Estimates only: a machine-learned model predicted what each named method would give, and no value below is a calculation or measurement. Some random noise has been added.

If ML-predicted r2SCAN meta-GGA is used for an interface holding an amount of O equivalent to 0.73 ML between Ir (001) and Al2O3 (0001) (corundum type) (remark: not checked against measurements), the resulting work of separation is about 0.74 J/m2.
Note that the ML-predicted r2SCAN+rVV10 film-substrate work of separation (including relaxation, with the impurity remaining on the surface where it is more stable) for the Sr (111)/Ta-terminated ε-Fe2N-structured Ta2N (10-11) interface after the addition of a sheet density of 2.8e14 S atoms per cm² (remark: this method has passed no lab check, and failed one on pairs that react) is about 2.22 J/m2.
For the Pd (111)/B-type pentoxide-structured Nb2O5 (111) interface with 4.0e14 atoms/cm² of N (remark: this method failed a lab check: a work of adhesion's change between two substrates), ML-predicted r2SCAN+rVV10 gives the relaxed separation energy per unit area as about 0.69 J/m2.
Note on Ba (110) on anti-CdI2-structured Ta2C (01-11) with 11.5 Cl atoms per square nanometre where the two meet (remark: this method has passed no lab check, and failed one on pairs that react): relaxed work of separation with ML-predicted r2SCAN+rVV10 is 0.5 J/m2.
Within ML-predicted r2SCAN+rVV10, the work of adhesion (energy per area to part the interface into relaxed surfaces, leaving the impurity where the energy is lower) for W (110) bonded to B-type pentoxide-structured Nb2O5 (111) with 11.9 H atoms per square nanometre in between (remark: this method failed a lab check: a work of adhesion's change between two substrates) comes to about 0.7 J/m2.
We report the ML-predicted r2SCAN+rVV10 impurity-modified work of separation for Pb (111) on Al-terminated 211 MAX-structured Ti2AlC (0001) with a sheet density of 2.8e14 P atoms per cm² where the two meet (remark: this method has passed no lab check, and failed one on pairs that react) as 0.9 J/m2.
Our ML-predicted r2SCAN+rVV10 estimate of the separation energy per unit area (after relaxation, impurity kept on the side that minimizes the energy) for Au (111) on orthorhombic perovskite-structured LaGaO3 (010) with 0.94 ML of O where the two meet (remark: this method failed a lab check: a work of adhesion's change between two substrates) is 0.8 J/m2.
For a system consisting of a layer of Al (111) on a substrate of wurtzite-structured AlN (10-10) with a sheet density of 6.5e14 Zr atoms per cm² sandwiched between them (remark: this method failed its lab check), the ML-predicted r2SCAN+rVV10 film-substrate work of separation (including relaxation, with the impurity remaining on the surface where it is more stable) is 2.77 J/m2.
Within the ML-predicted r2SCAN+rVV10 approximation, the relaxed adhesion energy (work per area to split the interface, minimized over which surface keeps the impurity) for Ir (001) deposited over 0.55 ML of Mn on rock salt-structured TiN (001) (remark: this method has passed no lab check, and failed one on pairs that react) takes the value about 3.84 J/m2.
Applied to a layer of Cu (001) on a substrate of C40-structured TaSi2 (0001) with Cl at 0.60 monolayer coverage sandwiched between them (remark: not checked against measurements), ML-predicted r2SCAN meta-GGA gives the film-substrate work of separation (including relaxation, with the impurity remaining on the surface where it is more stable) as 0.7 J/m2.
In the ML-predicted r2SCAN meta-GGA description of TiAl (101) on HfO2 (-111) (baddeleyite type) with 7.6 atoms of N per square nanometre between them (remark: not checked against measurements), the relaxed separation work is about 1.37 J/m2.
Checked the ML-predicted r2SCAN meta-GGA relaxed work of separation (cost per unit area of detaching the film, with the impurity on the more favourable face) for La (111) on B-terminated CuAl2-structured Ta2B (001) with S at 7.5 atoms per nm² trapped beneath the film (remark: not checked against measurements) and got 1.0 J/m2.
The predicted relaxed work of separation for Ag (001) in contact with V-terminated cubic perovskite-structured SrVO3 (001) across an interface containing 11.0 atoms/nm² of Cl (remark: this method has passed no lab check, and failed one on pairs that react), using ML-predicted r2SCAN+rVV10, is 1.5 J/m2.
The ML-predicted r2SCAN meta-GGA data give the relaxed interfacial work of separation for the Ag (111)/Ta-terminated aluminium diboride-structured TaB2 (0001) stack with a sheet density of 1.0e15 B atoms per cm² between the layers (remark: not checked against measurements) as 2.1 J/m2.
For the interfacial work of separation of Ag (001) bonded to rutile-structured IrO2 (101) with 6.1e14 atoms/cm² of S in between (remark: not checked against measurements), ML-predicted r2SCAN meta-GGA yields 1.2 J/m2.
Property: work of adhesion (energy per area to part the interface into relaxed surfaces, leaving the impurity where the energy is lower); system: NiAl (110) on anti-CdI2-structured Ta2C (01-12) with 5.9e14 atoms/cm² of Cr between them (remark: this method has passed no lab check, and failed one on pairs that react); ML-predicted r2SCAN+rVV10 value: about 3.92 J/m2.
According to ML-predicted r2SCAN meta-GGA, the work of separation (relaxed separated slabs minus the joined interface, per unit area, with the impurity on its preferred side) for a film of TiAl (101) on X1 oxyorthosilicate-structured La2SiO5 (-101) with 1.0e15 atoms/cm² of F at the interface (remark: not checked against measurements) equals 0.3 J/m2.
Density functional theory with ML-predicted r2SCAN meta-GGA puts the relaxed work of separation (cost per unit area of detaching the film, with the impurity on the more favourable face) for the RuAl (110)/rock salt-structured VC (110) junction incorporating 8.3 atoms/nm² of F (remark: not checked against measurements) at 1.9 J/m2.
